Properties predicted by machine learning for materials that may not exist:

| formula | space group | case | functional | remark | result |
|---|---|---|---|---|---|
| zirconium (0001) coating on lanthanum oxide (0001) (A-type sesquioxide structure) | - | - | ML-r2SCAN+rVV10 | this method failed a lab check | wetting angle 96 deg |
| wurtz-stannite Cu2MgSiS4 | - | neutral Mg vacancy defect, magnesium-rich environment | ML-r2SCAN | - | change in total magnetization 0.02 μ_B |
| RbPbYCl6 | P312 | - | ML-r2SCAN+rVV10 shifted to the HSE06 gap | - | RI at 589 nm (polarization ⊥ c) 1.79 |
| Sc2Al | P6_3/mmc | - | ML-r2SCAN | - | phonon free energy at 298 K -9 meV/atom |
| CoGa2O4 | Fd-3m | neutral O vacancy | ML-PBE0 | - | change in total cell magnetization due to one vacancy 0.004 μ_B |
| SrRu2O4 | Pnma | absolute temperature 300 K | ML-r2SCAN | - | thermal-conductivity-weighted median phonon group velocity 3.21 km/s |
| NiIrO3 | P2/m | - | ML-r2SCAN | - | highest magnetic moment on any atom 1.56 μ_B |
| Sr3Zn2Ga9 | Immm | - | ML-r2SCAN | - | R at λ = 633 nm 61.9 % |
| La2Y3 | R-3m | - | ML-r2SCAN | - | localized surface plasmon resonance quality factor −ε1/ε2 at 633 nm 0.28 |
| Ba(SeH)I | C2/m | - | ML-HSE06 | - | estimated minimum direct band gap with spin-orbit coupling 4.21 eV |
| NiCoP4O12 | C2/c | - | ML-r2SCAN+U shifted to the HSE06 gap | - | index of refraction along c at a wavelength of 589 nm 1.65 |
| chalcopyrite MgSnP2(101) surface | - | - | ML-r2SCAN | - | mean in-plane tensile surface stress 2.23 N/m |
| Zn2Pt3O8 | P4_332 | - | ML-HSE06 | - | V/N 12.1 A^3/atom |
| EuV2 | I4_1/amd | - | ML-r2SCAN | - | ρλ product along the best axis 16.3 ×10⁻¹⁶ Ω m² |
| Cu3Au (111) coating on Hf-terminated strontium hafnate (101) (orthorhombic perovskite structure) | - | - | ML-r2SCAN+rVV10 | this method failed a lab check | min(W_sep, 2γ_metal) 1.21 J/m² |
| BaPt2Ga2 | P2_1/c | - | ML-r2SCAN | - | average sound speed v_avg 1.77 km/s |